Learned estimates of DFT results for real and hypothetical materials.

Ba3GeSe5 (I4/mcm) was studied in ML-r²SCAN (remark: without LO-TO splitting), where its highest Γ-point phonon frequency equals 299 cm⁻¹.
Ag24TaP7Se32 (Cm) was studied in ML-r2SCANh, where its heat of formation equals -0.21 eV atom⁻¹.